Estimates, from a fitted model

# ML-estimated a-axis lattice constant [angstroms]; ML-estimated volume per atom [Å³]
BaFe2O1.35Al7.65 (space group P6/mmm) | 7.16 16.42
CeK$_2$As$_2$ (space group P$\bar{3}$m1, trigonal) | 5.232 32.0
DyCu4Al8 (space group I4/mmm) | 8.45 15.36
TiSiSn (space group P6/mmm, hexagonal) | 4.879 17.41
AuNiSi (space group P$\bar{6}$2m, hexagonal) | 4.719 13.60
Sr3Ag2NdO9 (space group P63/mmc) | 5.653 14.56
EuBS3 (space group Pm-3m) | 7.12 19.74
As3Al7P4 (space group F-43m) | 5.470 21.4
Ni$_2$NaBa$_2$F$_9$ (space group R$\bar{3}$m, rhombohedral) | 5.471 13.94
Co$_4$ZrP$_2$ (space group P4$_2$/mnm, tetragonal) | 7.68 12.20
AlMnLa$_3$S$_7$ (space group P6$_3$, hexagonal) | 10.14 22.7
Bi$_2$FeBrO$_4$ (space group P4/mmm, tetragonal) | 3.891 16.17
CrTlF$_6$ (space group R$\bar{3}$, rhombohedral) | 5.571 14.12
Mg$_{29}$Pr$_3$Si$_4$B$_{10}$ (space group P4/nmm, tetragonal) | 10.13 18.46
YTi2Ge4 (space group I4/mmm) | 7.03 17.73
Gd$_2$SeS$_2$ (space group P$\bar{3}$m1, trigonal) | 4.378 24.8
Ru$_4$Ni$_6$Y (space group I$\bar{4}$2m, tetragonal) | 5.922 13.51
MgSmFeO4 (space group I4/mmm) | 4.715 11.69
Sn$_2$AlTb$_2$ (space group P4/mbm, tetragonal) | 7.74 24.6
SnCsS$_3$ (space group Pm$\bar{3}$m, cubic) | 6.80 30.4
double perovskite IrCuSr$_2$O$_6$ | 5.421 12.41
SmCr$_2$Ge$_{1.6}$Si$_{0.4}$ (space group I4/mmm, tetragonal) | 4.170 17.65
TiMgNaCl$_6$ (space group P321, trigonal) | 7.47 23.7
DyScNi (space group P4/nmm) | 7.69 21.2